ML-r2SCAN with hybrid band edges gives amorphous Ti0.7Hf0.3O2 on Si3Ge (remark: a learned potential made the glass; this method failed a lab check) an electron tunneling barrier of 0.51 eV. ML-r2SCAN with hybrid band edges gives amorphous Ti0.8Nb0.2O2.1 on InAs (remark: a learned potential made the glass; this method failed a lab check) an electron tunneling barrier of 1.98 eV. ML-r2SCAN with hybrid band edges predicts that amorphous Ba2Nb2O7 on 4H-SiC (remark: a learned potential made the glass; this method failed a lab check) has an electron tunneling barrier of 0.06 eV. ML-r2SCAN with hybrid band edges gives amorphous La0.9Mg0.1S1.45 on Ge (remark: a learned potential made the glass; this method failed a lab check) an electron tunneling barrier of 1.91 eV. ML-r2SCAN with hybrid band edges gives amorphous Pr0.8Ti0.2O1.6 on GaN (remark: a learned potential made the glass; this method failed a lab check; 4f levels left out) an electron tunneling barrier of 1.64 eV. ML-r2SCAN with hybrid band edges gives amorphous Si0.7Ca0.3O1.7 on 4H-SiC (remark: a learned potential made the glass; this method failed a lab check) an electron tunneling barrier of 2.27 eV. ML-r2SCAN with hybrid band edges gives amorphous Ca0.5P0.5O1.5N0.17 on Si (remark: a learned potential made the glass; this method failed a lab check) an electron tunneling barrier of 2.85 eV. ML-r2SCAN with hybrid band edges predicts that amorphous Sr2Pr2O5 on Si (remark: a learned potential made the glass; this method failed a lab check; 4f levels left out) has an electron tunneling barrier of 1.19 eV. ML-r2SCAN with hybrid band edges predicts that amorphous Nb0.6Hf0.4O1.4N0.6 on GaN (remark: a learned potential made the glass; this method failed a lab check) has an electron tunneling barrier of 0.24 eV. ML-r2SCAN with hybrid band edges predicts that amorphous Zn0.6Ti0.4O1.4 on Ge (remark: a learned potential made the glass; this method failed a lab check) has an electron tunneling barrier of 1.62 eV. ML-r2SCAN with hybrid band edges predicts that amorphous Zr0.8Al0.2O1.38N0.35 on MoS2 monolayer (remark: a learned potential made the glass; this method failed a lab check) has an electron tunneling barrier of 1.69 eV. ML-r2SCAN with hybrid band edges predicts that amorphous TixSi1−xO2 (x = 0.6) on Si (remark: a learned potential made the glass; this method failed a lab check) has an electron tunneling barrier of 0.71 eV. ML-r2SCAN with hybrid band edges gives amorphous Hf0.7B0.3O1.85 on Ge (remark: a learned potential made the glass; this method failed a lab check) an electron tunneling barrier of 3.01 eV. ML-r2SCAN with hybrid band edges predicts that amorphous Al0.8P0.2O1.7 on 4H-SiC (remark: a learned potential made the glass; this method failed a lab check) has an electron tunneling barrier of 1.73 eV. ML-r2SCAN with hybrid band edges gives amorphous Ga0.8Zr0.2O0.97N0.42 on GaN (remark: a learned potential made the glass; this method failed a lab check) an electron tunneling barrier of 0.43 eV. ML-r2SCAN with hybrid band edges predicts that amorphous Sm0.6Ho0.4O1.5 on 4H-SiC (remark: a learned potential made the glass; this method failed a lab check; 4f levels left out) has an electron tunneling barrier of -0.28 eV. ML-r2SCAN with hybrid band edges predicts that amorphous Al0.5La0.5O1.5Er0.17 on GaN (remark: a learned potential made the glass; this method failed a lab check; 4f levels left out) has an electron tunneling barrier of 1.90 eV. ML-r2SCAN with hybrid band edges gives amorphous Ta2Ti2O9 on 4H-SiC (remark: a learned potential made the glass; this method failed a lab check) an electron tunneling barrier of -0.04 eV. ML-r2SCAN with hybrid band edges predicts that amorphous Ta0.8Hf0.2O2.06N0.23 on GaN (remark: a learned potential made the glass; this method failed a lab check) has an electron tunneling barrier of 1.11 eV. ML-r2SCAN with hybrid band edges gives amorphous Zr0.7Y0.3O1.35N0.34 on GaN (remark: a learned potential made the glass; this method failed a lab check) an electron tunneling barrier of 1.00 eV. ML-r2SCAN with hybrid band edges predicts that amorphous Ti0.6Nb0.4Te2.2 on InAs (remark: a learned potential made the glass; this method failed a lab check) has an electron tunneling barrier of 1.99 eV. ML-r2SCAN with hybrid band edges predicts that amorphous La0.7Ta0.3O1.54N0.17 on 4H-SiC (remark: a learned potential made the glass; this method failed a lab check) has an electron tunneling barrier of 0.30 eV. ML-r2SCAN with hybrid band edges gives amorphous Hf0.6La0.4O1.8 on GaAs (remark: a learned potential made the glass; this method failed a lab check) an electron tunneling barrier of 2.09 eV. ML-r2SCAN with hybrid band edges predicts that amorphous Nb0.6Ti0.4O1.4N0.6 on WSe2 monolayer (remark: a learned potential made the glass; this method failed a lab check) has an electron tunneling barrier of -0.60 eV. ML-r2SCAN with hybrid band edges gives amorphous LuLaO3 on MoS2 monolayer (remark: a learned potential made the glass; this method failed a lab check) an electron tunneling barrier of 3.63 eV. ML-r2SCAN with hybrid band edges predicts that amorphous Hf0.6Si0.4O2 on GaN (remark: a learned potential made the glass; this method failed a lab check) has an electron tunneling barrier of 2.73 eV. ML-r2SCAN with hybrid band edges predicts that amorphous Al0.6Hf0.4O1.46N0.16 on SiGe (remark: a learned potential made the glass; this method failed a lab check) has an electron tunneling barrier of 1.97 eV. ML-r2SCAN with hybrid band edges predicts that amorphous Zr0.9In0.1O1.95 on monolayer WSe2 (remark: a learned potential made the glass; this method failed a lab check) has an electron tunneling barrier of 0.93 eV. ML-r2SCAN with hybrid band edges predicts that amorphous Al0.6As0.4O1.5 on 4H-SiC (remark: a learned potential made the glass; this method failed a lab check) has an electron tunneling barrier of 0.79 eV. ML-r2SCAN with hybrid band edges gives amorphous Lu2Si2O7 on GaN (remark: a learned potential made the glass; this method failed a lab check) an electron tunneling barrier of 2.78 eV. ML-r2SCAN with hybrid band edges predicts that amorphous Ge0.6Al0.4O1.1N0.47 on GaN (remark: a learned potential made the glass; this method failed a lab check) has an electron tunneling barrier of 1.24 eV. ML-r2SCAN with hybrid band edges predicts that amorphous B0.7Y0.3O0.91N0.39 on GaP (remark: a learned potential made the glass; this method failed a lab check) has an electron tunneling barrier of 2.24 eV.